Surrogate-model predictions

ML-HSE06 run on hafnium zirconium oxide HfZrO4 (Pc), K–Cu complex (K_Hf–Cu_Hf), atomically ordered alloy finished: Eb ((Cu_Hf-K_Hf)^{0} formed from Cu_Hf^{1-} + K_Hf^{1+}, > 0 is attractive) = 1.76 eV
estimated HSE06 run on C (Fd-3m), Ru–N complex (Ru_C–N_C) finished: Eb ((N_C-Ru_C)^{3+} formed from N_C^{1+} + Ru_C^{2+}, > 0 is attractive) = -0.95 eV
estimated HSE06 run on CuAu-I ordered InGaAs2 (P-4m2), Mg on Ga's site next to Ti on In's site, an ordered alloy finished: Eb ((Mg_Ga-Ti_In)^{0} formed from Mg_Ga^{1-} + Ti_In^{1+}, > 0 is attractive) = 0.31 eV
ML-HSE06 run on monoclinic HfO2 (P21/c), complex formed by vanadium at an interstitial site and W incorporated on the Hf sublattice finished: Eb ((W_Hf-vanadium_i)^{1+} formed from W_Hf^{0} + vanadium_i^{1+}, > 0 is attractive) = 0.7 eV